# Approximate values from a learned model for possibly hypothetical materials (not calculations)

Formula & Space group & Case & Functional & Remark & Result \\
\hline
HgIn$_{2}$Se$_{2}$ & P$\bar{6}$m2 & selenium-site aluminum, Δμ at the growth limit of lowest defect ΔH$_{f}$ & ML-r²SCAN with HSE06 band edges & further charges may be stable & formation energy (E$_{F}$ = E$_{g}$/2) 2.70 eV \\
Cs$_{4}$SiS$_{4}$ & P4$_{2}$/nmc & sulfur on the cesium site, Δμ at the growth limit of lowest defect ΔH$_{f}$ & ML-r²SCAN+rVV10 with HSE06 band edges & further charges may be stable & formation energy (E$_{F}$ = E$_{g}$/2) 1.17 eV \\
MgSrO$_{2}$ & R3m & - & ML-HSEsol & without LO-TO splitting & ω$_{max}$(Γ) 598 1/cm \\
face-centered cubic Pb(111)/trigonal Pd$_{3}$P$_{2}$S$_{8}$(0001) stack & - & - & ML-r²SCAN+rVV10 & this method failed a lab check & interface separation energy 0.27 J m-2 \\
Sr$_{2}$Ti$_{2}$Fe$_{2}$B$_{4}$CN & P$\bar{6}$m2 & - & ML-r2SCAN meta-GGA & - & ΔE$_{f}$ -0.55 eV atom⁻¹ \\
Zn$_{2}$Fe$_{2}$Si & R$\bar{3}$ & - & ML-HSE06 hybrid DFT & - & estimated band gap E$_{g}$ 0.00 eV \\
Ag$_{2}$CdSnSeS$_{3}$ & Cm & cadmium-site lithium, Δμ at the growth limit of lowest defect ΔH$_{f}$ & ML-r²SCAN+rVV10 with HSE06 band edges & further charges may be stable & formation energy (E$_{F}$ = E$_{g}$/2) 0.35 eV \\
copper & - & dilute limit of Sr doping & ML-r2SCAN meta-GGA & - & heat of solution with respect to the pure elemental solute 2.96 eV \\
lead diselenide & C2/c & - & ML-r2SCAN meta-GGA & - & isotopically pure average lattice thermal conductivity at 300 K (r2SCAN, BTE) 0.78 W/mK \\
a-S$_{47}$Ge$_{26}$Ga$_{14}$As$_{13}$ & - & - & ML-HSE06 hybrid DFT & a learned potential made the glass & estimated gap without tail states 2.19 eV \\
ZrSiTe & P4/nmm & neutral Zr vacancy, Zr-rich & ML-r2SCAN meta-GGA & - & ΔE$_{f}$ 4.82 eV \\
GaAs/In0.875Al0.125As on In0.8125Ga0.1875P(001) & - & - & ML-HSE06 + spin-orbit coupling & this method failed a lab check & valence band offset of the first layer with respect to the second layer -0.02 eV \\
MnZn$_{2}$ & I4/mmm & (1 1 0) facet & ML-r2SCAN meta-GGA & - & E$_{surf}$ 1.19 J m-2 \\
SrCa$_{3}$Ni & Pmn2$_{1}$ & - & ML-r²SCAN+rVV10 & - & Drude plasma energy ħΩ_p 2.18 eV \\
Fm-3m Ca(111) on R3m Sb2TeSe2(0001) & - & - & ML-r²SCAN+rVV10 with HSE06 band edges & this method failed a lab check & n-SBH -0.24 eV \\
Rb$_{4}$TlBi(IO$_{3}$)$_{10}$ & C2 & oxygen-site chlorine & ML-r²SCAN with HSE06 band edges & further charges may be stable & ε(+1/0) − E$_{v}$ 2.39 eV \\
C16H20N10O8Zn & P-1 & - & ML-r²SCAN+rVV10 & - & m$_{h}$* 11.5 m₀ \\
magnesium dioxide & Pna2$_{1}$ & missing oxygen atom, Δμ at the growth limit of lowest defect ΔH$_{f}$ & ML-r²SCAN with HSE06 band edges & further charges may be stable & formation energy (E$_{F}$ = E$_{g}$/2) 1.00 eV \\
TiO$_{2}$(100) [P4$_{2}$/mnm]/trigonal SrMg$_{2}$Sb$_{2}$(10$\bar{1}$1) & - & - & ML-r²SCAN+rVV10 with HSE06 band edges & - & valence band offset of the film with respect to the substrate -3.23 eV \\
Pd$_{7}$Al & Fm$\bar{3}$m & - & ML-r2SCAN meta-GGA & - & estimated band gap E$_{g}$ 0.00 eV \\
CsSr2Nb3O10 & P21/c & - & ML-r2SCAN meta-GGA & - & compression modulus 76 GPa \\
La$_{2}$CoScO$_{6}$ & Fm$\bar{3}$m & (1 1 0) facet, from the bulk band edges & ML-HSE06 hybrid DFT & - & ionization potential (IP) 6.97 eV \\
a-Te$_{62}$Ga$_{20}$P$_{18}$ & - & - & ML-r²SCAN+rVV10 & a learned potential made the glass & E-modulus 24.3 GPa \\
Au & Fm-3m & dilute Ge solute & ML-r2SCAN meta-GGA & - & heat of solution with respect to the pure elemental solute 0.65 eV \\
HfP$_{2}$Ir$_{3}$Pt$_{5}$ & P4mm & (0 0 1) facet & ML-r2SCAN meta-GGA & - & electron work function 5.32 eV \\
RbZrSe$_{2}$ & P$\bar{3}$m1 & (10$\bar{1}$1) facet & ML-r²SCAN+rVV10 & - & E$_{surf}$ 0.47 J m-2 \\
Cu$_{2}$Ga$_{3}$RhO$_{8}$ & C2/m & - & ML-r²SCAN+U & - & G 64 GPa \\
RhZr$_{2}$TeSe$_{3}$ & R$\bar{3}$m & - & ML-r²SCAN+rVV10 & - & G 29.0 GPa \\
cubic TiN(100)/t-ZrO$_{2}$(001) stack & - & - & ML-r²SCAN+rVV10 with HSE06 band edges & this method failed a lab check & n-SBH 0.86 eV \\
AsO$_{2}$F & Ima2 & - & ML-HSE06 hybrid DFT & - & high-frequency dielectric constant 2.88 \\
Mg$_{4}$SiGe$_{3}$O$_{12}$ & R$\bar{3}$ & (0001) facet & ML-r2SCAN meta-GGA & - & ionization potential (IP) 5.68 eV \\
Sb(01$\bar{1}$2)/ML GaSe & - & - & ML-r²SCAN+rVV10 with HSE06 band edges & this method failed a lab check & n-SBH 0.86 eV \\